Formula; Symmetry; Theory; Free-carrier plasma frequency [eV]
AlInAu2Ca; P4/nmm, No. 129; ML-DFT-r2SCAN; 5.50
BiNbN; Cmcm, No. 63; ML-DFT-r2SCAN; 5.34